At the ML-DFT (r2SCAN) level, Ag1 K1 S3 Zr1 (P21/m) shows a CBM effective mass of 0.99 m_e.
At the ML-DFT (r2SCAN) level, Ba5 N6 Ti2 (P-1) shows a CBM effective mass of 1.03 m_e.
According to ML-r2SCAN+rVV10, TlSnS2 (Pnma) has a CBM effective mass of 0.52 m_e.
According to ML-DFT (r2SCAN), Cl1 H3 Na4 O3 (P21/m) has a CBM effective mass of 0.50 m_e.
According to ML-DFT (r2SCAN), Ba2FeVO6 (Fm-3m) has a CBM effective mass of 1.52 m_e.
According to ML-r2SCAN+rVV10, Ba3 Ga6 Ge3 Se1 Te15 (Ima2) has a CBM effective mass of 0.55 m_e.
At the ML-DFT (r2SCAN) level, Cd4 S1 Se3 (R3m) shows a CBM effective mass of 0.117 m_e.
At the ML-r2SCAN+U level, Bi2 Cu1 O7 V1 (C2/c) shows a CBM effective mass of 3.3 m_e.